Surrogate-model predictions

When Ge on Sr's site next to a vacancy of O in tetragonal SrTiO3 is calculated with estimated HSE06 (remark: shallow levels aren't counted), the thermodynamic +2/0 level above the valence band is 3.23 eV.